Surrogate-model predictions

formula, symmetry, case, theory, result
4H-SiC, P63mc, "Ga on Si's site next to vanadium (V, which isn't a vacancy) on Si's site", ML-predicted hybrid DFT (HSE06), "binding energy (neutral defects, > 0 is attractive) 1.47 eV"
A-La2O3, -, C_O-S_O pair, estimated HSE06, binding energy of the complex formed via C_O(+6) + S_O(0) → C_O–S_O(+6) 1.38 eV